Formula, Symmetry, Method, Lowest plasma frequency [eV]
Sc6Re5Ag, Immm, ML-r2SCAN, 3.52
orthorhombic Sc2AgAu3, Fmmm, ML-r2SCAN, 3.77
tetragonal MnSiRu4Al2, P4/mmm, ML-r2SCAN, 3.21
Ca2Ru2B2C, C2/m, ML-r2SCAN, 1.94
monoclinic FeAu3GaAl, P21/m, ML-r2SCAN, 3.60
Ag3PuF2Cl6, C2/m, ML-r2SCAN+U+rVV10, 0.23
orthorhombic HfZnInGe, Pmmm, ML-r2SCAN, 5.64
orthorhombic Ti6IrZn, Amm2, ML-r2SCAN, 1.58
trigonal Zr4Ti4Mn2RhS, P-3m1, ML-r2SCAN, 1.72
tetragonal ZrNi2C, P4/mmm, ML-r2SCAN, 3.23
tetragonal NdZrIrAu2, I-4m2, ML-r2SCAN, 3.08
Hf2Fe3Sn, P63/mmc, ML-r2SCAN, 2.19
monoclinic CaRuSb2Te6, C2/m, ML-r2SCAN, 1.08
Ca2Ga21Ni6Pd, Cm, ML-r2SCAN, 3.19
tetragonal Y8La5Se, I-4, ML-r2SCAN, 1.07
tetragonal InNi4AgRh2, P4/mmm, ML-r2SCAN, 4.47